Properties predicted by machine learning for real and hypothetical materials (not calculations):

crystal  symmetry  method  transverse acoustic velocity [km s⁻¹]
Lu2MnCo5B2  Pnma  ML-DFT (r2SCAN)  3.05
Al6VNi3Te5Se6  I4/mmm  ML-DFT (r2SCAN)  2.25
Sc2InSi3  Cmmm  ML-DFT (r2SCAN)  3.56
Mg6Ir2Au  P-3m1  ML-DFT (r2SCAN)  1.95
Ca3Mg2Ag3  P63/mcm  ML-DFT (r2SCAN)  2.07
C18H26N2O20Ho2  P-1  ML-r2SCAN+rVV10  2.09
CaCu5  R32  ML-DFT (r2SCAN)  2.30
In2SnWO8  Cmmm  ML-DFT (r2SCAN)  3.32
LiTa10S18  P21/c  ML-DFT (r2SCAN)  2.28
RuPd2Au  P4/mmm  ML-DFT (r2SCAN)  2.17
InNi6MoPt9  Cmcm  ML-DFT (r2SCAN)  2.37
ordered Ti2Nb4Te1.5Se1.5CN2  P4mm  ML-DFT (r2SCAN)  2.65
ordered La3Sn0.5Ge0.5AuO7  P-1  ML-DFT (r2SCAN)  2.36
CaIn2As2O7  R32  ML-DFT (r2SCAN)  1.95
C20H32CdZr4O6S2  P-1  ML-r2SCAN+rVV10  1.92
Y15Te6As2PtS5  P-4m2  ML-DFT (r2SCAN)  2.72
SrTi2Ta2O6  P4/mmm  ML-r2SCAN+U  3.73
PmEu15Mn8O42  P63/mmc  ML-DFT (r2SCAN)  3.01
Sc10Nb7  P-31m  ML-DFT (r2SCAN)  2.50
Ta8Al  I4/mmm  ML-DFT (r2SCAN)  1.94
V2Se  P-31m  ML-DFT (r2SCAN)  3.10
Cd2LaO4  I4/mmm  ML-DFT (r2SCAN)  2.41
Nb6Ag2Ge3Te3S7  P4/mmm  ML-r2SCAN+rVV10  2.44
Sr3Pd2Sn4  C2/m  ML-DFT (r2SCAN)  2.01
K(SrF2)3(PF6)  P21  ML-r2SCAN+rVV10  2.35
Mg2Au8C  Immm  ML-DFT (r2SCAN)  1.37
ordered K0.5Li0.5US2  Cmcm  ML-r2SCAN+rVV10  2.26
Y8Pb5Sb  I-4  ML-DFT (r2SCAN)  2.10
TiNiIn11  C2/m  ML-DFT (r2SCAN)  1.47
SrSc(GaO3)2  R-3  ML-DFT (r2SCAN)  3.01
AgInSe2  Pmm2  ML-r2SCAN+rVV10  1.41
MgP4O6F10  P-1  ML-r2SCAN+rVV10  2.01